Approximate values: calculated results with some random noise added.

Within the approximate HSE06 approximation, the ε(-2/-3) − E_v for the hafnium–chlorine complex (Hf(Al)–Cl(O)) in corundum (Al2O3) (remark: the host may rearrange around Cl_O–Hf_Al(-2); the host may rearrange around Cl_O–Hf_Al(-3); some electrons of Cl_O–Hf_Al(-3) may be the host's own; a lower state of Cl_O–Hf_Al(-3) may be missing) takes the value 7.41 eV.
Approximate HSE06 ε(0/-2) − E_v for the magnesium–carbon complex (Mg(Hf)–C(O)) in monoclinic HfO2 (#14): 3.41 eV.
The approximate r2SCAN functional places the ε(+2/0) − E_v for the hydrogen–oxygen complex (H(i)–O(N)) in β-Si3N4 (remark: the host may rearrange around O_N–H_i(0)) at about 1.5 eV.
The approximate HSE06 number for the ε(+7/+6) − E_v of the tungsten–carbon complex (W(In)–C(O)) in c-In2O3 (remark: C_O–W_In(+7) has rearranged away from the named sites; the host may rearrange around C_O–W_In(+7); C_O–W_In(+7) may not be converged; C_O–W_In(+6) has rearranged away from the named sites; the host may rearrange around C_O–W_In(+6); C_O–W_In(+6) may not be converged; a level of C_O–W_In may be missing) is about 0.85 eV.
For the ε(-1/-2) − E_v of the vacancy–oxygen complex (V(Ga)–O(P)) in zinc blende GaP (#216), approximate HSE06 yields 0.66 eV.
For S on O's site next to Si on Hf's site in monoclinic HfO2 (P21/c) (remark: some electrons of S_O–Si_Hf(-2) may be the host's own; a level of S_O–Si_Hf may be missing), the ε(0/-2) − E_v at the approximate PBE0 level of theory is about 5.8 eV.
Going by approximate r2SCAN, the ε(0/-1) − E_v for the silicon–beryllium complex (Si(As)–Be(B)) in cubic BAs (#216) should be -0.09 eV.
We report the approximate HSE06 ε(0/-1) − E_v for Li on Ga's site in β-Ga2O3 (C2/m) as 1.63 eV.
Checked the approximate HSE06 ε(+6/+3) − E_v for the gallium–carbon complex (Ga(i)–C(O)) in β-Ga2O3 (#12) (remark: C_O–Ga_i(+6) may not be converged) and got about 2.15 eV.
For the yttrium–fluorine complex (Y(Zr)–F(O)) in ZrSiO4 (#141) (remark: the host may rearrange around F_O–Y_Zr(-2)), we find the approximate PBE0 ε(0/-2) − E_v to be about 6.3 eV.
The approximate r2SCAN number for the ε(+1/0) − E_v of the hafnium–aluminum complex (Hf(Y)–Al(Y)) in cubic Y2O3 (#206) is about 4.29 eV.
The approximate r2SCAN ε(-2/-4) − E_v for the yttrium–tungsten complex (Y(Hf)–W(Hf)) in ordered Hf0.5Zr0.5O2 (#7, chemically ordered alloy) (remark: some electrons of W_Hf–Y_Hf(-4) may be the host's own) is about 4.57 eV.
At the approximate HSE06 level, the ε(0/-1) − E_v for Zn on Ga's site next to a vacancy of Ga in zinc-blende GaP (F-43m) (remark: Zn_Ga–v_Ga(0) can rearrange into a lower defect; the host may rearrange around Zn_Ga–v_Ga(0); Zn_Ga–v_Ga(-1) can rearrange into a lower defect; the host may rearrange around Zn_Ga–v_Ga(-1); Zn_Ga–v_Ga can rearrange into a lower defect) is about 0.55 eV.
Method: approximate HSE06; property: ε(+2/0) − E_v; structure: the vacancy–boron complex (V(N)–B(Si)) in β-Si3N4; value: 1.1 eV.
What does approximate r2SCAN give for the ε(+1/0) − E_v of the vacancy–fluorine complex (V(O)–F(O)) in ordered Hf0.5Zr0.5O2 (#7, chemically ordered alloy)? about 4.51 eV.
We consider the vacancy–zinc complex (V(O)–Zn(Ga)) in beta-Ga2O3, for which the approximate HSE06 ε(+1/-1) − E_v is 3.36 eV.
